Estimates for ideal, clean interfaces

Crystal; Functional; Remark; Result
Pm-3m Fe4N(111) on Pnma BaCO3(001); ML-predicted r2SCAN+rVV10; this method failed a lab check: work of separation; work of interfacial separation 0.5 J m-2
Fd-3m LaRu2(111) on P21/c MoO2(10-1); ML-predicted r2SCAN+rVV10; -; work of interfacial separation 2.5 J m-2
Nb2O5(100) (C2/c)/BiNbO4(010) (Pnna) interface; ML-predicted r2SCAN+rVV10; -; work of interfacial separation 0.9 J m-2
Pbcn V2C(111) on P21/c ZrO2(11-1); ML-predicted r2SCAN+rVV10; this method failed a lab check: work of separation; work of interfacial separation 2.8 J m-2
TaSi2(10-10) (P6422)/AlAs(110) (F-43m) interface; ML-predicted r2SCAN+rVV10; this method failed a lab check: work of separation; work of interfacial separation 1.8 J m-2
Ir(111) (Fm-3m)/CsO(011) (Immm) interface; ML-predicted r2SCAN+rVV10; this method failed a lab check: work of separation; work of interfacial separation 0.7 J m-2
Ir3Si(101) (I4/mcm)/Ni(100) (Fm-3m) interface; ML-predicted r2SCAN+rVV10; -; work of interfacial separation 4.6 J m-2
Tm(10-10) (P63/mmc)/NaMgF3(101) (Pnma) interface; ML-predicted r2SCAN+rVV10; this method failed a lab check: work of separation; work of interfacial separation 1 J m-2
CuAl(001) (C2/m)/YSi2(10-10) (P6/mmm) interface; ML-predicted r2SCAN+rVV10; -; work of interfacial separation 3.1 J m-2
Nb3Ge(100) (Pm-3n)/Ga2O3(01-12) (R-3c) interface; ML-predicted r2SCAN+rVV10; this method failed a lab check: work of separation; work of interfacial separation 3.1 J m-2
CuAu(001) (P4/mmm)/NbAs(001) (I41md) interface; ML-predicted r2SCAN+rVV10; -; work of interfacial separation 3.8 J m-2
Rh(100) (Fm-3m)/HfGeO4(001) (I41/a) interface; ML-predicted r2SCAN+rVV10; this method failed a lab check: work of separation; work of interfacial separation 1.5 J m-2
TaTe2(20-1) (C2/m)/In(001) (I4/mmm) interface; ML-predicted r2SCAN+rVV10; -; work of interfacial separation 0.6 J m-2
Hf2Si(101) (I4/mcm)/RbHoSe2(10-11) (R-3m) interface; ML-predicted r2SCAN+rVV10; this method failed a lab check: work of separation; work of interfacial separation 1.1 J m-2
Pm-3m TiIr3(100) on Pm-3n Nb3Te(100); ML-predicted r2SCAN+rVV10; -; work of interfacial separation 5.2 J m-2
Ag(110) (Fm-3m)/Ca2Sn(001) (Pnma) interface; ML-predicted r2SCAN+rVV10; this method failed a lab check: work of separation; work of interfacial separation 1.5 J m-2
I41/amd YSi2(103) on P63mc MoN(11-20); ML-predicted r2SCAN+rVV10; -; work of interfacial separation 2.7 J m-2
Tl(0001) on Al2O3(01−12) (corundum structure); ML-predicted r2SCAN+rVV10; this method failed a lab check: a work of adhesion's change between two substrates; work of separation (WoS) 0.5 J m-2
ZrRh3(100) (Pm-3m)/La2BiO2(103) (I4/mmm) interface; ML-predicted r2SCAN+rVV10; -; work of interfacial separation 2.2 J m-2
Fe(110)/Mo5Si3(101); ML-predicted r2SCAN+rVV10; this method has passed no lab check, and failed one on pairs that react; work of separation (WoS) 4.3 J m-2
MgI2(0001) (P-3m1)/Cu2MgSiS4(010) (Pmn21) interface; ML-predicted r2SCAN+rVV10; -; work of interfacial separation 0.2 J m-2
CoAl(110)/SrF2(110); ML-predicted r2SCAN+rVV10; this method failed a lab check: a work of adhesion's change between two substrates; work of separation (WoS) 0.5 J m-2
CuInTe2(103) (I-42d)/MoS2(0001) (R3m) interface; ML-predicted r2SCAN+rVV10; -; work of interfacial separation 0.2 J m-2
I-4 Cu2ZnSnS4(100) on P-4m2 InGaP2(001) [zincblende (100)]; ML-predicted r2SCAN+rVV10; -; work of interfacial separation 1.2 J m-2
I4/mmm Sr4As2O(101) on P42/nmc ZrO2(101); ML-predicted r2SCAN+rVV10; -; work of interfacial separation 0.9 J m-2
Pd2Si(10-10) (P-62m)/CaH2(100) (Pnma) interface; ML-predicted r2SCAN+rVV10; this method failed a lab check: work of separation; work of interfacial separation 1.9 J m-2
Al(100) (Fm-3m)/ZnIn2Se4(100) (I-4) interface; ML-predicted r2SCAN+rVV10; this method failed a lab check: work of separation; work of interfacial separation 0.8 J m-2
ZrB12(110) (Fm-3m)/LaAlO3(10-14) (R-3c) interface; ML-predicted r2SCAN+rVV10; this method failed a lab check: work of separation; work of interfacial separation 2.4 J m-2
Rh(001)/Mo2N(100); ML-predicted r2SCAN+rVV10; this method has passed no lab check, and failed one on pairs that react; work of separation (WoS) 4.3 J m-2
PtCoO2(0001) (R-3m)/HfRu(100) (Pm-3m) interface; ML-predicted r2SCAN+rVV10; -; work of interfacial separation 7.1 J m-2
Rh(111)/Y2O3(110); ML-predicted r2SCAN+rVV10; this method failed a lab check: a work of adhesion's change between two substrates; work of separation (WoS) 2 J m-2
R-3m As(0001) on I4/mmm Rb2CaH4(001); ML-predicted r2SCAN+rVV10; this method failed a lab check: work of separation; work of interfacial separation 0.3 J m-2